Surrogate-model predictions

ML-predicted DFT-HSE06 run on cubic diamond (carbon), Cl–La defect pair (Cl_{C}–La_{C}) (remark: shallow levels aren't counted) finished: (2−/−) charge transition level above the VBM = 4.79 eV
surrogate DFT-HSE06 run on 4H-SiC [P63mc], Sc on Si's site next to interstitial Cu (remark: shallow levels aren't counted) finished: (0/+) charge transition level above the VBM = 0.19 eV
estimated DFT-HSE06 run on diamond cubic Si [Fd-3m], Bi on Si's site next to interstitial Fe (remark: shallow levels aren't counted) finished: (0/+) charge transition level above the VBM = 1.05 eV
estimated DFT-HSE06 run on indium gallium zinc oxide [P2/m], As–H defect pair (As_{Zn}–H_{i}), ordered alloy structure (remark: shallow levels aren't counted) finished: (2+/3+) charge transition level above the VBM = 1.37 eV